Approximate values: calculated results with some random noise added.

The approximate r²SCAN number for the transition level above valence band (+2/0) of O on As's site next to Sn on Ga's site in zinc-blende GaAs (F-43m) is about 0.36 eV.
In the approximate r²SCAN description of lithium at the gallium position neighboring zinc at the gallium position (Li_Ga–Zn_Ga) in wurtzite gallium mononitride, the transition level above valence band (-2/-3) is about 1.68 eV.
With the approximate r²SCAN functional, the transition level above valence band (-2/-4) for magnesium at the hafnium position neighboring magnesium at the hafnium position (Mg_Hf–Mg_Hf) in monoclinic hafnium(IV) oxide (remark: Mg_Hf–Mg_Hf(-4) may not be converged) works out to about 1.1 eV.
The entry for magnesium at the hafnium position neighboring tungsten at the hafnium position (Mg_Hf–W_Hf) in monoclinic hafnium(IV) oxide records the approximate PBE0 transition level above valence band (-1/-2) as about 3.93 eV.
[approximate PBE0] The transition level above valence band (+1/-1) for carbon at the oxygen position neighboring fluorine at the oxygen position (C_O–F_O) in monoclinic hafnium zirconate (Pc, #7, ordered mixed crystal) is 3.1 eV.
Checked the approximate r²SCAN transition level above valence band (-2/-4) for magnesium at the hafnium position neighboring silicon at the hafnium position (Mg_Hf–Si_Hf) in monoclinic hafnium zirconate (Pc, #7, ordered mixed crystal) (remark: some electrons of Mg_Hf–Si_Hf(-4) may be the host's own; Mg_Hf–Si_Hf(-4) may not be converged) and got about 4.09 eV.
Going by approximate r²SCAN, the transition level above valence band (0/-2) for germanium at the aluminum position neighboring magnesium at the aluminum position (Ge_Al–Mg_Al) in wurtzite aluminium nitride (P63mc, #186) should be about 4.32 eV.
The table lists the approximate r²SCAN transition level above valence band (+1/0) for indium at the gallium position neighboring a nitrogen monovacancy (In_Ga–V_N) in wurtzite gallium mononitride as 2.48 eV.
